ML estimates for real and hypothetical materials (not first-principles results).

When the (11-20) surface plane of Sr$_2$ZnSeO$_6$ [R-3] is calculated with ML-r2SCAN+rVV10, the ionization potential is 6.5 eV.

When amorphous Ge$_{35}$Se$_{25}$Si$_{14}$Te$_{26}$ is calculated with ML-HSE06 (remark: a learned potential made the glass), the estimated energy gap excluding band tails is 1.6 eV.

We ran ML-r2SCAN+rVV10 on HfTe$_2$Pb$_2$S$_9$ [P2/m] and found that its formation energy from the elements is -0.5 eV/atom.

When the C$_{As}$ defect in Ba$_3$As$_{14}$ [P2$_1$/c] is calculated with ML-r2SCAN+rVV10 with HSE06 band edges (remark: further charges may be stable), the trap level E$_t$ − E$_v$ (0/-) is 0.5 eV.

We ran ML-r²SCAN on the (01-12) surface plane of Al$_5$O$_3$F$_9$ [R-3c] (from the bulk band edges) and found that its ionization potential is 10.0 eV.

When NaLuS$_2$(10-14) [R-3m] on RuP$_2$(010) [Pnnm] is calculated with ML-r2SCAN+rVV10 with HSE06 band edges, the valence band lineup (NaLuS$_2$ measured from RuP$_2$) is -0.7 eV.

When amorphous HfO$_2$-Al$_2$O$_3$-TiO$_2$ (18.3 mol% Al$_2$O$_3$ and 10.7 mol% TiO$_2$, balance HfO$_2$) is calculated with ML-r²SCAN (remark: a learned potential made the glass), the low-frequency dielectric constant is 17.

When Y$_8$Sc$_{12}$Al$_{40}$Rh$_5$ [I4/mmm] is calculated with ML-PBEsol, the intrinsic resistivity at 300 K is 56 μΩ·cm.